Values estimated by a neural network for materials that may not exist (not calculations)

Ca2 Hf7 O16 in R-3, no. 148, neutral oxygen monovacancy, O-rich conditions
functional: ML-r2SCAN
unrelaxed formation energy E_f: 7 eV

CsMg3AlSi3O10(OH)2 in P1
functional: ML-r²SCAN shifted to the HSE06 gap
Δn(λ → ∞): 0.010